ML-HSE predicts that Ba5PaTa3Mn2O18 [P-1] has an estimated band gap of 2.49 eV.

ML-HSE predicts that CoHf3S6 [P6_3/m, no. 176] has an estimated band gap of 0.00 eV.

ML-HSE predicts that MgSb4Se7 [P-3m1, no. 164] has an estimated band gap of 0.49 eV.

ML-HSE gives K2Ga2Fe4C10O [Cmcm] an estimated band gap of 0.26 eV.